Estimates from a network trained on simulations for possibly hypothetical materials (not first-principles results)

When Ba4MgZn4Cu3Pt8 [Cmmm] is calculated with ML-r2SCAN meta-GGA, the plasma energy is 3.08 eV. We ran ML-r2SCAN+rVV10 on KNaLa2Br8 [P2/m] and found that its hole effective mass mh* is 4.9 m_e. We ran ML-r2SCAN meta-GGA on a PdGe contact on AlGaN2(10-10) and found that its interface energy is 1.87 J m-2. When NaTaO3/LaGaO3 on SrZr0.5Hf0.5O3(001) is calculated with an ML model of a dielectric-dependent hybrid + spin-orbit coupling (remark: this method failed a lab check), the conduction band offset (LaGaO3 relative to NaTaO3) is 1.31 eV.